# Approximate values from a learned model

| formula | space group | method | estimated band-gap energy [eV] |
|---|---|---|---|
| Co7Ge | C2/m | ML-r²SCAN | 0.00 |